ML-r2SCAN+rVV10 predicts that triclinic GeH₁₂SSn₄ (P1̄) has a valence-band hole effective mass of 1.71 m0.
ML-r2SCAN+rVV10, without spin-orbit coupling, averaged at 300 K, over all directions predicts that trigonal Ca₂Sb₂Sr (P3̄m1) has an average hole effective mass of 0.73 m0.
ML-r2SCAN+rVV10 gives trigonal Be₁₃SnTe₁₄ (P3m1) a valence-band hole effective mass of 0.48 m0.
ML-r2SCAN+U predicts that orthorhombic Cr₇Cu₈Mg₃O₃₂ (Pnma) has a valence-band hole effective mass of 13.4 m0.
ML-r2SCAN meta-GGA predicts that monoclinic Ba₅Np₂O₁₀ (C2/m) has a valence-band hole effective mass of 18.1 m0.
ML-r2SCAN+rVV10 predicts that monoclinic S₆Si₂Zr (C2/c) has a valence-band hole effective mass of 1.36 m0.
ML-r2SCAN+rVV10 gives tetragonal BeGeTe₄Tl₂ (I4̄2m) a valence-band hole effective mass of 0.45 m0.
ML-r2SCAN meta-GGA predicts that hexagonal NO₂PbY (P6₃cm) has a valence-band hole effective mass of 1.84 m0.
ML-r2SCAN meta-GGA gives triclinic Bi₂Fe₂In₂₁O₃₃Pu₇ (P1) a valence-band hole effective mass of 13.5 m0.
ML-r2SCAN+rVV10 gives Rb3LaY2Se6 (C2/m) a valence-band hole effective mass of 0.88 m0.
ML-r2SCAN+rVV10 gives tetragonal BeTe₂Zn (P4̄m2) a valence-band hole effective mass of 0.44 m0.
ML-r2SCAN+rVV10 predicts that CdAsP (C2) has a valence-band hole effective mass of 0.43 m0.
ML-r2SCAN+rVV10 gives CaSr5As4 (P-3m1) a valence-band hole effective mass of 0.44 m0.
ML-r2SCAN meta-GGA gives tetragonal CsFeO₈Pt₃ (P4/nmm) a valence-band hole effective mass of 3.5 m0.
ML-r2SCAN meta-GGA gives NpC2O8Br (C2/m) a valence-band hole effective mass of 6.0 m0.
ML-r2SCAN meta-GGA predicts that monoclinic AgAlF₁₀Y₂ (C2/m) has a valence-band hole effective mass of 14.7 m0.
ML-r2SCAN meta-GGA predicts that orthorhombic KMn₃Se₃ (Cmmm) has a valence-band hole effective mass of 1.73 m0.
ML-r2SCAN meta-GGA gives SrGd2F8 (C2/m) a valence-band hole effective mass of 7.7 m0.
ML-r2SCAN meta-GGA gives hexagonal BeLa₃S₇V (P6₃) a valence-band hole effective mass of 1.94 m0.
ML-r2SCAN+rVV10 gives monoclinic Br₁₃CaK₃Sc₂Zn (C2/c) a valence-band hole effective mass of 5.5 m0.
ML-r2SCAN+U gives monoclinic CuK₂MnO₄ (P2/m) a valence-band hole effective mass of 2.78 m0.
ML-r2SCAN meta-GGA gives rhombohedral Ga₂H₆LiMnO₁₀ (R3) a valence-band hole effective mass of 9.8 m0.
ML-r2SCAN+U predicts that triclinic Mn₅P₆S₂₄Sb (P1) has a valence-band hole effective mass of 5.6 m0.
ML-r2SCAN+rVV10 predicts that monoclinic C₁₄H₁₂N₄PbS₂ (Pc) has a valence-band hole effective mass of 4.4 m0.